Calculated results with some random noise added

Calculations on the Sn_C-V_C complex in diamond with approximate HSE06 yield an energy lowering upon pairing, Sn_C(0) + v_C(-2) → Sn_C–v_C(-2) of 10.99 eV. With approximate HSE06, we obtain for the Ca_La-V_O pair in rhombohedral LaAlO3 (space group R-3c) a binding energy for Ca_La(-1) + v_O(0) → Ca_La–v_O(-1) of 0.33 eV. With approximate HSE06, we obtain for the Ca_Hf-Ti_Hf complex in monoclinic HfO2 (space group P21/c) (remark: the host may rearrange around Ca_Hf–Ti_Hf(0)) a 0/-2 thermodynamic level below the CBM of 3.83 eV. Calculations on Al replacing a Mg atom paired with a Mg vacancy in B1 MgO with approximate HSE06 yield a binding energy for E_F pinned at the conduction band's bottom of 0.73 eV. With approximate HSE06, we obtain for substitutional Ti on the Hf site with a single La atom replacing Zr as its nearest neighbour in Hf0.5Zr0.5O2 in hafnia's polar orthorhombic form, with Hf and Zr in alternate (001) planes a E_B (neutral) of 0.23 eV. Calculations on the O_N-H_i pair in wurtzite GaN (space group P63mc) with approximate HSE06 yield a binding energy (positive if they attract) (O_N(+1) + H_i(-1) → O_N–H_i(0)) of 1.02 eV. Calculations on the F_O substitutional defect and the N-on-O substitution on neighbouring sites in theta-Al2O3 with approximate HSE06 yield a E(+2/+1) − E_VBM of 0.98 eV. With approximate HSE06, we obtain for gallium in place of one silicon atom next to a vacant carbon site in 4H-SiC a binding energy of the neutral pair of 3.13 eV. With approximate HSE06, we obtain for Be replacing a Ga atom beside Be replacing a Ga atom in β-Ga2O3 (remark: the host may rearrange around Be_Ga–Be_Ga(+1)) a +1/0 ionization level above the VBM of 0.79 eV. With approximate HSE06, we obtain for a N interstitial beside a H atom at an interstitial site in wurtzite AlN a +2/+1 charge-state transition energy above the VBM of 0.54 eV. Calculations on Al on Sn's site in cassiterite (SnO2) with approximate HSE06 yield a +1/0 level relative to the VBM of 0.59 eV. With approximate HSE06, we obtain for substitutional N on the P sublattice paired with O substituting for P in zinc-blende GaP a +1/0 charge-state transition energy above the VBM of 1.14 eV. Calculations on Mo on interstitial sites [0] in GaAs (zinc-blende) with approximate r2SCAN (remark: If the spin changes on the way, to 4 unpaired electrons, the barrier in r2SCAN could be as low as 1.26 eV; If the spin changes on the way, to 4 unpaired electrons, the barrier in HSE06 could be as low as 1.27 eV; If the spin changes on the way, to 2 unpaired electrons, the barrier in r2SCAN in the smaller cell could be as low as 1.69 eV) yield a rate-limiting migration barrier (in all three dimensions) of 1.87 eV. Calculations on an oxygen interstitial beside an oxygen atom at an interstitial site in diamond cubic Si (space group Fd-3m) with approximate HSE06 yield a binding energy evaluated at mid-gap of 0.49 eV. With approximate HSE06, we obtain for substitutional Si on the Y site next to an empty O lattice site in C-type Y2O3 a +1/-1 charge-state transition energy above the VBM of 4.83 eV. With approximate r2SCAN, we obtain for Ti_i [+4] in quartz-type GeO2 a migration enthalpy (along [0 0 1]) of 0.76 eV. With approximate r2SCAN, we obtain for the interstitial Cu atom carrying total charge +2 in HfSiO4 (space group I41/amd) (zircon-type, unpaired electrons: 1) an activation energy for migration (along [0 0 1]) of 0.09 eV. Calculations on a nearest-neighbor pair of Li on the Be site and Li in place of one Be atom in wurtzite BeO with approximate HSE06 yield an energy of the 0/-1 transition above the valence band top of 0.53 eV. Calculations on the Ga-on-In substitution with Ga substituting for In as its nearest neighbour in bixbyite In2O3 with approximate HSE06 yield a complex binding energy for total charge 0 of -0.34 eV. With approximate HSE06, we obtain for the P_Si substitutional defect and substitutional Ti on the Si site side by side in β-Si3N4 (remark: some electrons of P_Si–Ti_Si(-3) may be the host's own; some electrons of P_Si–Ti_Si(-4) may be the host's own; P_Si–Ti_Si(-4) may not be converged) a transition level for -3/-4 relative to the VBM of 5.5 eV. Calculations on an empty Zn lattice site next to one W atom in place of a host In atom in InGaZnO4 (space group P2/m) (an ordered alloy) with approximate HSE06 yield a ε(+2/+1) − E_V of -0.03 eV. With approximate r2SCAN, we obtain for migration of interstitial Sb in TiO2 (space group I41/amd) (anatase, charge +5) (remark: In r2SCAN a form with the displaced host atom further from the guest, or the host further rearranged, lies up to 0.4 eV below the lowest compact form) an energy barrier for diffusion (excluding formation) (in all three dimensions) of 2.12 eV. With approximate r2SCAN, we obtain for interstitial Ga, q = +1 in α-quartz SiO2 a diffusion barrier (along [0 0 1]) of 0.53 eV. Calculations on Ti-site W with an adjacent Ti vacancy in TiC (rock-salt) with approximate r2SCAN (remark: The C atoms round a vacancy of Ti can bond to each other in many ways, of which a search meets only some) yield a hopping barrier for long-range diffusion (in all three dimensions) of 6.64 eV.